Surrogate-model predictions

compound  symmetry  system  theory  result
Si-I  -  Ge on Si's site next to Sc on Si's site  surrogate HSE06  binding energy (positive if they attract) (Fermi level at the conduction band's bottom) 0.1 eV
polar orthorhombic HfO2  -  N substituting for O next to In at a site normally held by Hf  surrogate HSE06  complex binding energy for total charge 0 0.47 eV
α-Al2O3  -  In on Al's site next to Li on Al's site  estimated HSE06  binding energy (attraction positive) for In_Al(0) + Li_Al(+2) → In_Al–Li_Al(+2) 0.14 eV
monoclinic ZrO2  -  aluminum at a zirconium site next to arsenic in place of one oxygen atom  ML-predicted HSE06  reaction energy gain for Al_Zr(-1) + As_O(+3) → Al_Zr–As_O(+2) 2.89 eV
Hf0.5Zr0.5O2 in hafnia's polar orthorhombic form, with Hf and Zr in alternate (001) planes  -  interstitial F immediately neighbouring one Ti atom in place of a host Hf atom  estimated HSE06  charge-conserving binding energy for Ti_Hf(-2) + F_i(-1) → Ti_Hf–F_i(-3) 0.06 eV
4H-SiC  P63mc  one Co atom in an interstitial position next to Cr at an interstitial site  ML-estimated HSE06  pair binding energy for a Fermi level at mid-gap 0.16 eV
bixbyite In2O3  -  Na_In substitutional defect paired with Ti at a site normally held by In at nearest-neighbour distance  surrogate HSE06  binding energy for Na_In(0) + Ti_In(+1) → Na_In–Ti_In(+1) 0.45 eV